ML-HSE predicts that the Mg_{In} defect in Ag2InBS4 (I-4) (remark: further charges may be stable) has an ε(0/-) − Ev of 0.05 eV.